| Formula | Symmetry | Functional | Work function φ [eV] |
|---|---|---|---|
| monoclinic ScPtZn$_3$ (110) surface | P2$_1$/m, no. 11 | ML-r2SCAN | 4.05 |